Output of a DFT surrogate for possibly hypothetical materials

Calculations on a hexagonal Ti(0001)/monoclinic Ni$_3$Sn$_4$(001) stack, coincidence cell 2 with ML-r²SCAN+rVV10 (remark: this method failed a lab check) yield an ideal work of separation (W$_{sep}$) of 3.48 J/m².
With ML-r2SCAN meta-GGA, we obtain for Ba$_3$Ga$_3$O$_{10}$V in Pbam an electronic part of the relative permittivity (ε$_{el}$) of 3.69.